Properties predicted by machine learning for possibly hypothetical materials (not simulated directly):

| Compound | Method | Remark | Static dielectric constant |
|---|---|---|---|
| amorphous Si-Zr-Ti-B-O (cation ratio Si:Zr:Ti:B = 71:13:9:7) | ML-r2SCAN meta-GGA | a learned potential made the glass | 5.43 |